Machine-learning estimates, not calculations

Compound	Functional	Remark	Result
Ir2P(100)/HfIr3(111) stack	estimated r2SCAN+rVV10	-	interface separation energy 5.3 J m-2
ScRh3(110)/SrH2(100) stack	estimated r2SCAN+rVV10	this method failed a lab check: work of separation	interface separation energy 2.1 J m-2
AcH2(111)/Tl(10-10) stack	estimated r2SCAN+rVV10	-	interface separation energy 0.9 J m-2
CuAu(101)/RuAl(100) stack	estimated r2SCAN+rVV10	-	interface separation energy 3.5 J m-2
Au(111) bonded to Ti-terminated CaTiO3(010) (orthorhombic perovskite type)	estimated r2SCAN+rVV10	this method failed a lab check: a work of adhesion's change between two substrates	work of interfacial separation per unit area 0.8 J m-2
bcc W(100)/Ta3Al2C(100) stack	estimated r2SCAN+rVV10	-	interface separation energy 6.3 J m-2
HfO2(010) (Pbca)/OsAl2(001) stack	estimated r2SCAN+rVV10	-	interface separation energy 2.5 J m-2
CoSi2(110)/LiO(10-10) stack	estimated r2SCAN+rVV10	this method failed a lab check: work of separation	interface separation energy 0.8 J m-2
LiF(100)/MgMoN2(10-12) stack	estimated r2SCAN+rVV10	-	interface separation energy 0.6 J m-2
Pd2Si(11-21)/Zr3O(10-11) stack	estimated r2SCAN+rVV10	-	interface separation energy 3.3 J m-2
P4/mbm YB4(110) on P4/nmm PrOCl(001)	estimated r2SCAN+rVV10	this method failed a lab check: work of separation	interface separation energy 0.7 J m-2
Zr5Si3(10-10)/LaN(100) stack	estimated r2SCAN+rVV10	this method failed a lab check: work of separation	interface separation energy 2.5 J m-2
TmTl(110)/YNi2(110) stack	estimated r2SCAN+rVV10	-	interface separation energy 3 J m-2
ZrSi(010)/Sc2S3(001) stack	estimated r2SCAN+rVV10	this method failed a lab check: work of separation	interface separation energy 0.9 J m-2
Au(110)/Ti6O(10-10) stack	estimated r2SCAN+rVV10	-	interface separation energy 4.7 J m-2
Ta(110) bonded to B-terminated ZrB2(0001) (aluminium diboride type)	estimated r2SCAN+rVV10	this method has passed no lab check, and failed one on pairs that react	work of interfacial separation per unit area 7.5 J m-2
P4/nmm TaMoN(001) on Fm-3m YSb(100)	estimated r2SCAN+rVV10	-	interface separation energy 1.1 J m-2
Pm-3m TlCl(100) on Pm-3m Rb3AuO(110)	estimated r2SCAN+rVV10	-	interface separation energy 0.6 J m-2
Pnma Pd3B(001) on P4/mmm CoPt(100)	estimated r2SCAN+rVV10	-	interface separation energy 3.4 J m-2
LuMg(111)/InS(010) stack	estimated r2SCAN+rVV10	this method failed a lab check: work of separation	interface separation energy 3.3 J m-2
Pt2Si(101)/CuAl2(101) stack	estimated r2SCAN+rVV10	-	interface separation energy 2.8 J m-2
ScB2(10-11)/MgH2(110) stack	estimated r2SCAN+rVV10	this method failed a lab check: work of separation	interface separation energy 1.6 J m-2
I4/mcm Mo5Si3(101) on P-6m2 ZrTe(10-11)	estimated r2SCAN+rVV10	-	interface separation energy 2.9 J m-2
NdMg2(100)/YCuS2(100) stack	estimated r2SCAN+rVV10	this method failed a lab check: work of separation	interface separation energy 1.5 J m-2
TiB2(10-12)/Pt(100) stack	estimated r2SCAN+rVV10	-	interface separation energy 5.6 J m-2
Pbcn V2C(010) on P4/mmm NbIr(101)	estimated r2SCAN+rVV10	-	interface separation energy 5.2 J m-2
Au(111)/TmNiSb(110) stack	estimated r2SCAN+rVV10	this method failed a lab check: work of separation	interface separation energy 2.2 J m-2
P6/mmm HfB2(10-11) on Fm-3m TbTe(100)	estimated r2SCAN+rVV10	-	interface separation energy 1.5 J m-2
SrPd2(100)/Cu2HgGeS4(001) stack	estimated r2SCAN+rVV10	this method failed a lab check: work of separation	interface separation energy 1.9 J m-2
Pb(001) bonded to AlF3(01−12) (rhombohedral trifluoride type)	estimated r2SCAN+rVV10	this method failed a lab check: a work of adhesion's change between two substrates	work of interfacial separation per unit area 0.3 J m-2
Fm-3m Al(100) on Pm-3m LuMg(111)	estimated r2SCAN+rVV10	-	interface separation energy 2.2 J m-2
W2C(101)/CrO2(110) stack	estimated r2SCAN+rVV10	-	interface separation energy 3.1 J m-2